Estimates, from a fitted model

For each compound: ML-estimated highest zone-centre phonon frequency [cm⁻¹]; ML-estimated bulk modulus B [GPa]
Cr2MnNiO6 (P21/c): 687 172
Ce0.62Pb0.38MnO3: 632 142
Li2PdC2: 1950 53
Hg0.9Cd0.1Te: 151 43.6
Sr2Hf2C3N8: 2010 82
Ce(OAg)3: 512 82
Pt3SeS3Cl: 400 59
Mn0.99Cd0.01S: 277 60
Eu2HgSnTe4: 155 31.4
NaBrF4: 559 20.2
MgSiF6: 736 26.4
V4Fe3SbO16: 923 97
Nd3Fe5Cl2O11: 713 113
Sr2InFeO5: 683 122
Se0.15Te0.85Cl2 (P41212): 366 13.5
Ca3Be2Ag6C6O20: 1581 74
SrZr(GeS3)3: 450 35.8
Co0.2Cu0.8Fe2O4: 681 166
Yb2Cd4Ru2O11: 696 152
Cs5Pb6Cl17: 160 19.8
LiBr0.84Cl0.16: 208 27.6
Hf0.71Zr0.29SiO4: 1029 239
Mn2SnSeS3: 314 48.6
Sr3Sb4: 181 36.9